Estimates only: a machine-learned model predicted what each named method would give, and no value below is a calculation or measurement. Some random noise has been added.

ML-predicted r2SCAN+rVV10 predicts the relaxed work of separation for the Ir(001)/Nb2C(01-11) junction incorporating an amount of S equivalent to 0.54 ML (remark: this method has passed no lab check, and failed one on pairs that react) to be 1.8 J/m².
Within ML-predicted r2SCAN+rVV10, the work of separation (relaxed separated slabs minus the joined interface, per unit area, with the impurity on its preferred side) for the Ru(0001)-on-MoO2(010) interface carrying 8.7 atoms of N per square nanometre (remark: this method has passed no lab check, and failed one on pairs that react) comes to 1.6 J/m².
ML-predicted DFT-r2SCAN work of separation (relaxed separated slabs minus the joined interface, per unit area, with the impurity on its preferred side) for Ce(111) on MoB(110) with an amount of O equivalent to 0.38 ML between them (remark: not checked against measurements): 2.41 J/m².
At the ML-predicted DFT-r2SCAN level, the relaxed work of separation for In(101) deposited over 2/3 ML of H on TaSi2(11-21) (remark: not checked against measurements) is 0.8 J/m².
This section concerns the K(110)/Ta2C(01-11) interface after the addition of H at 1/3 monolayer coverage (remark: this method has passed no lab check, and failed one on pairs that react), whose work of separation in ML-predicted r2SCAN+rVV10 is about 0.78 J/m².
The short answer is that the ML-predicted r2SCAN+rVV10 work of separation (relaxed separated slabs minus the joined interface, per unit area, with the impurity on its preferred side) for In(101) bonded to Hf-terminated HfB2(0001) with N impurities at 9.2e14 cm⁻² in between (remark: this method has passed no lab check, and failed one on pairs that react) is 0.98 J/m².
ML-predicted DFT-r2SCAN predicts the relaxed interfacial work of separation for Mo(110) deposited over 9.8 atoms/nm² of C on KCl(001) (remark: not checked against measurements) to be 0.1 J/m².
For a system consisting of the Ag(111)/B-terminated HfB2(0001) junction incorporating 5.0 H atoms per square nanometre (remark: not checked against measurements), the ML-predicted DFT-r2SCAN interfacial work of separation is 1.5 J/m².
If ML-predicted r2SCAN+rVV10 is used for NiAl(110)/Mo5Si3(101) with F at a dose of 5.8e14 cm^-2 between film and substrate (remark: this method has passed no lab check, and failed one on pairs that react), the resulting relaxed film-substrate work of separation is about 1.31 J/m².
According to ML-predicted DFT-r2SCAN, the work of separation for MoSi2(101) covered first with 6.8 S atoms per square nanometre and then with W(110) (remark: not checked against measurements) equals 0.9 J/m².
The ML-predicted r2SCAN+rVV10 number for the work of separation (relaxed, with the impurity staying on whichever surface gives the lower energy) of the interface between Sb(0001) and Si-terminated W5Si3(110) containing 8.2 atoms of Mn per square nanometre (remark: this method has passed no lab check, and failed one on pairs that react) is 2.6 J/m².
